# Values estimated by a neural network (not first-principles results)

| Formula | Space group | Case | Theory | Heat of solution from its element [eV] |
|---|---|---|---|---|
| In | I4/mmm | dilute Pd solute | ML-DFT-r2SCAN | -0.5 |
| Al | - | dilute Sc dopant | ML-DFT-r2SCAN | -1.2 |